Compound  Method  Remark  Valence offset (film less substrate) [eV]
orthorhombic RuSb2(110) deposited on perovskite YScO3(100)  ML-r2SCAN+rVV10 with HSE06 band edges  -  2.92
rhombohedral RbHoS2(0001) deposited on palmierite-type Ba3V2O8(01-15)  ML-r2SCAN+rVV10 with HSE06 band edges  4f levels left out  4.47
Pnma SrHfO3(010) on P-4m2 AlGaAs2(001) [zincblende (100)], fit 2  ML-r2SCAN+rVV10 with HSE06 band edges  -  -2.38
Fm-3m CaO(100) on P-3m1 La2O3(0001), fit 2  ML-r2SCAN+rVV10 with HSE06 band edges  -  0.36
hexagonal WS2(0001) deposited on cubic NaF(100)  ML-r2SCAN+rVV10 with HSE06 band edges  -  3.19
P4/nmm ThOS(001) on I4/mmm PbF4(001)  ML-r2SCAN+rVV10 with HSE06 band edges  -  3.49
Pm-3m CsBr(110) on F-43m ZnSe(100), fit 2  ML-r2SCAN+rVV10 with HSE06 band edges  -  -1.65
orthorhombic LaFeO3(100) deposited on orthorhombic MgB4(101)  ML-r2SCAN+rVV10 with HSE06 band edges  -  -2.94
cubic NaCl(100) deposited on pyrite-type IrSe2(100)  ML-r2SCAN+rVV10 with HSE06 band edges  -  -2.33
Pm-3m LaAlO3(110) on Pnma CaSnO3(010)  ML-r2SCAN+rVV10 with HSE06 band edges  -  0.40
trigonal ZrSe2(0001) deposited on tetragonal ZrO2(101), coincidence cell 2  ML-r2SCAN+rVV10 with HSE06 band edges  -  1.89
cubic CdTe(110) deposited on cubic Th3P4(100)  ML-r2SCAN+rVV10 with HSE06 band edges  -  -0.43
trigonal Si3N4(10-10) deposited on tetragonal ZnF2(100)  ML-r2SCAN+rVV10 with HSE06 band edges  -  3.04
fluorite-type HgF2(111) deposited on tetragonal Ba2ZrO4(001)  ML-r2SCAN+rVV10 with HSE06 band edges  -  -1.58
cubic ZnS(100) deposited on tetragonal BaSe3(001)  ML-r2SCAN+rVV10 with HSE06 band edges  -  -0.20
tetragonal Pb2ZrTiO6(110) [perovskite (100)] deposited on orthorhombic SiSe2(110), coincidence cell 2  ML-r2SCAN+rVV10 with HSE06 band edges  -  0.91
P213 ZrOS(110) on Fm-3m PbS(110), fit 3  ML-r2SCAN+rVV10 with HSE06 band edges  -  -1.69
Fm-3m Li2O(111) on Pnnm InS(010)  ML-r2SCAN+rVV10 with HSE06 band edges  -  0.82
trigonal MgO2H2(0001) deposited on orthorhombic SiS2(010)  ML-r2SCAN+rVV10 with HSE06 band edges  -  1.43
orthorhombic SrHfO3(010) deposited on cubic LuNiSb(110)  ML-r2SCAN+rVV10 with HSE06 band edges  -  -4.35
Pnma Sb2S3(100) on P-3m1 CaZn2As2(10-11)  ML-r2SCAN+rVV10 with HSE06 band edges  -  -1.74
defect chalcopyrite ZnIn2Se4(100) deposited on cubic Dy2O3(110)  ML-r2SCAN+rVV10 with HSE06 band edges  4f levels left out  0.34
Pnma ThS2(100) on P42/mnm MgTa2O6(100)  ML-r2SCAN+rVV10 with HSE06 band edges  -  2.28
cubic Cu3VS4(100) deposited on rhombohedral La4Ti3O12(0001)  ML-r2SCAN+rVV10 with HSE06 band edges  -  1.24